Estimates from a network trained on simulations for known or invented materials (not simulated directly).

monolayer BiOBr on VTe2
functional: ML-r2SCAN+rVV10
unrelaxed work of separation: 0.23 J/m²

1L WSi2N4/PdBi2
functional: ML-r2SCAN+rVV10
unrelaxed work of separation: 0.31 J/m²

1L BiOBr/PtTe2
functional: ML-r2SCAN+rVV10
unrelaxed work of separation: 0.22 J/m²

monolayer SnO on NiTe2
functional: ML-r2SCAN+rVV10
unrelaxed work of separation: 0.26 J/m²

monolayer Sb2Te3 on Sb(01-12)
functional: ML-r2SCAN+rVV10
unrelaxed work of separation: 0.37 J/m²

monolayer SnS on Ni(100)
functional: ML-r2SCAN+rVV10
unrelaxed work of separation: 2.76 J/m²

monolayer PdS2 on Ca2N
functional: ML-r2SCAN+rVV10
unrelaxed work of separation: 2.25 J/m²

1L α-In2Se3 (octahedral In down)/TiC(100)
functional: ML-r2SCAN+rVV10
unrelaxed work of separation: 0.57 J/m²

monolayer ZrS3 on ZrSiTe
functional: ML-r2SCAN+rVV10
unrelaxed work of separation: 0.28 J/m²

monolayer BiOCl on Mg(0001)
functional: ML-r2SCAN+rVV10
unrelaxed work of separation: 0.33 J/m²

monolayer α-In2Se3 (octahedral In down) on ZrC(100)
functional: ML-r2SCAN+rVV10
unrelaxed work of separation: 0.70 J/m²

1L ZrS3/PdBi2
functional: ML-r2SCAN+rVV10
unrelaxed work of separation: 0.36 J/m²

1L BiOI/Au(111)
functional: ML-r2SCAN+rVV10
unrelaxed work of separation: 0.43 J/m²

1L WSi2N4/CoSi2(111)
functional: ML-r2SCAN+rVV10
unrelaxed work of separation: 0.34 J/m²

monolayer ZrS3 on Zn(0001)
functional: ML-r2SCAN+rVV10
unrelaxed work of separation: 0.42 J/m²

monolayer ZrS2 on Ti3C2Cl2
functional: ML-r2SCAN+rVV10
unrelaxed work of separation: 0.25 J/m²

1L PtSe2/Os(0001)
functional: ML-r2SCAN+rVV10
unrelaxed work of separation: 1.75 J/m²

monolayer Bi2Te3 on Ir(111)
functional: ML-r2SCAN+rVV10
unrelaxed work of separation: 1.63 J/m²

monolayer WSSe (S side down) on HfN(100)
functional: ML-r2SCAN+rVV10
unrelaxed work of separation: 1.42 J/m²

1L WSSe (Se side down)/IrO2(110)
functional: ML-r2SCAN+rVV10
unrelaxed work of separation: 0.51 J/m²

1L PtTe2/TiTe2
functional: ML-r2SCAN+rVV10
unrelaxed work of separation: 0.28 J/m²

1L PdSe2/Ru(10-10)
functional: ML-r2SCAN+rVV10
unrelaxed work of separation: 4.60 J/m²

monolayer BiOBr on NbC(100)
functional: ML-r2SCAN+rVV10
unrelaxed work of separation: 0.45 J/m²

1L α-In2Se3 (tetrahedral In down)/IrO2(110)
functional: ML-r2SCAN+rVV10
unrelaxed work of separation: 1.08 J/m²